Estimates, from a fitted model

The ML-estimated band-gap energy of Tl4S5Cl2 (Pnma) is 1.65 eV (room temperature).

The ML-estimated band-gap energy of Gd₄Ti₀.₅Zr₀.₅Se₄O₄ is 0.54 eV (room temperature).

The ML-estimated band-gap energy of Sb₀.₂P₁.₈Pd (Pnnm) is 0.73 eV (room temperature).

The ML-estimated band-gap energy of Ag₀.₉₉K₀.₀₁ScO₂ is 4.70 eV (room temperature).

The ML-estimated band-gap energy of Cs₃Sb₀.₇Bi₁.₃Br₉ (P-3m1) is 2.35 eV (room temperature).

The ML-estimated band-gap energy of CsPbI₀.₄Br₂.₆ is 2.58 eV (room temperature).

The ML-estimated band-gap energy of cesium zirconium iodide (Cs₂ZrI₆) is 1.57 eV (room temperature).

The ML-estimated band-gap energy of V₃.₉Ge₀.₁O₇ is 1.38 eV (room temperature).